Surrogate-model predictions

When L12 HfIr₃(100) covered by α-Po(100) is calculated with surrogate r²SCAN+rVV10, the ideal work of separation (W_sep) is 2.57 J m-2.

When cubic LiCl(100) covered by tetragonal Ca₄As₂O(001) is calculated with surrogate r²SCAN+rVV10, the ideal work of separation (W_sep) is 0.4 J m-2.

We ran surrogate r²SCAN+rVV10 on tetragonal MoSi₂(101) covered by cubic Fe₄N(110) and found that its ideal work of separation (W_sep) is 3.76 J m-2.

We ran surrogate r²SCAN+rVV10 on hcp Os(101̄1) covered by β′-NbRu(111) and found that its ideal work of separation (W_sep) is 5.79 J m-2.

We ran surrogate r²SCAN+rVV10 on monoclinic Co₂Al₉(101) covered by trigonal IrGe₄(0001) and found that its ideal work of separation (W_sep) is 3.15 J m-2.

When tetragonal Hf₂Si(211) covered by fcc Cu(111) is calculated with surrogate r²SCAN+rVV10, the ideal work of separation (W_sep) is 3.48 J m-2.

We ran surrogate r²SCAN+rVV10 on Pm-3m YPt3(110) on C2/c BiO2(100) (remark: this method failed a lab check: work of separation) and found that its ideal work of separation (W_sep) is 3.21 J m-2.

When Cmcm Sr3Sn2O7(100) on F-43m CdS(110) is calculated with surrogate r²SCAN+rVV10, the ideal work of separation (W_sep) is 0.61 J m-2.

When tetragonal Sr₄As₂O(101) covered by tetragonal Y₂BiO₂(103) is calculated with surrogate r²SCAN+rVV10 (remark: this method failed a lab check: work of separation), the ideal work of separation (W_sep) is 0.77 J m-2.

When P4/mmm CoPt(001) on I4/m Nb5Se4(110) is calculated with surrogate r²SCAN+rVV10, the ideal work of separation (W_sep) is 2.56 J m-2.

We ran surrogate r²SCAN+rVV10 on oP₁₀-CrB₄(101) covered by monoclinic Ni₃Sn₄(001) and found that its ideal work of separation (W_sep) is 2.47 J m-2.

We ran surrogate r²SCAN+rVV10 on Fm-3m Rh(100) on P63/mmc Zr2N2S(0001) (remark: this method failed a lab check: work of separation) and found that its ideal work of separation (W_sep) is 2.8 J m-2.